Properties predicted by machine learning for possibly hypothetical materials

ML-HSE06+D3 run on Tl2SrSnTeS (space group P2/m) finished: estimated band gap = 0.50 eV
ML-HSE06 hybrid DFT run on In3Cu3Te4SeS (space group C2) finished: estimated band gap = 0.99 eV
ML-G0W0 with spin-orbit coupling run on SrZnBe2O4 (space group C2/m) finished: estimated band gap = 5.95 eV
ML-HSE06 hybrid DFT run on CsAlAs2Se4S3 (space group C2) finished: estimated band gap = 2.55 eV
an ML model of an optimally tuned hybrid with spin-orbit coupling run on Cs2Ba2Sc2Te7 (space group Pnma) finished: estimated band gap = 1.82 eV
ML-HSE06 hybrid DFT run on NiNb2O6 (space group Pbcn) finished: estimated band gap = 4.25 eV
ML-HSE06 hybrid DFT run on KTi5Te8 (space group C2/m) finished: estimated band gap = 0.25 eV
ML-HSE06 hybrid DFT run on LaIr2GaSb (space group P4/nmm) finished: estimated band gap = 0.00 eV
ML-HSE06 hybrid DFT run on CeYO2Te (space group I4mm) finished: estimated band gap = 2.38 eV
ML-HSE06 hybrid DFT run on Si2O3Se (space group Cm) finished: estimated band gap = 5.17 eV
ML-HSE06 hybrid DFT run on C15H14O4Se (space group P-1) finished: estimated band gap = 3.78 eV
ML-HSE06 hybrid DFT run on C12H12N4O7 (space group P2_1) finished: estimated band gap = 3.03 eV
ML-HSE06 hybrid DFT run on HfZr2Sn2Te8 (space group P-1) finished: estimated band gap = 0.48 eV
ML-GW (G0W0@r2SCAN) run on Tl2Te3Pb6SeO24 (space group P6_3/mmc) finished: estimated band gap = 2.34 eV
ML-HSE06 hybrid DFT run on PdPtSb4 (space group P2_1/c) finished: estimated band gap = 0.00 eV
ML-HSE06 hybrid DFT run on Ba2CoIr3O12 (space group C2/m) finished: estimated band gap = 0.03 eV
ML-HSE06 hybrid DFT run on Ti2Br3Cl3 (space group Pm) finished: estimated band gap = 2.47 eV
ML-HSE06 hybrid DFT run on Ag2CuBiSe4 (space group I-42m) finished: estimated band gap = 0.00 eV
ML-HSE06 hybrid DFT run on LiFe(OH)Cl (space group P21/m) finished: estimated band gap = 2.96 eV
ML-HSE06 hybrid DFT run on Zr2Se (space group P312) finished: estimated band gap = 0.00 eV
ML-HSE06 hybrid DFT run on C10H2I2O2S2 (space group P2_1/c) finished: estimated band gap = 2.56 eV
ML-HSE06 hybrid DFT run on K4Rb8Tl6O15 (space group P-1) finished: estimated band gap = 2.20 eV
ML-HSE06 hybrid DFT run on MnGaMoO6 (space group P4_2nm) finished: estimated band gap = 1.76 eV
ML-HSE06 hybrid DFT run on GeB2O5 (space group P1) finished: estimated band gap = 6.67 eV
ML-G0W0 with spin-orbit coupling run on CaMg2O2Br2 (space group C2/m) finished: estimated band gap = 6.52 eV
ML-HSEsol run on NiGa2C2 (space group Ibca) finished: estimated band gap = 0.00 eV
ML-HSE06 hybrid DFT run on Y5AlTe4 (space group I4/m) finished: estimated band gap = 0.00 eV
ML-HSE06 hybrid DFT run on CuSCN (space group R3m) finished: estimated band gap = 3.44 eV
ML-HSEsol run on Tl2CuGaCl6 (space group Fm-3m) finished: estimated band gap = 1.35 eV
ML-HSE06 hybrid DFT run on Rb3Ga2Sb3 (space group C222_1) finished: estimated band gap = 1.01 eV
ML-HSE06 hybrid DFT run on RaAl6AgB5O18 (space group Pnnm) finished: estimated band gap = 5.37 eV
an ML model of an optimally tuned hybrid with spin-orbit coupling run on Sr2YTaO6 (space group I4/m) finished: estimated band gap = 6.25 eV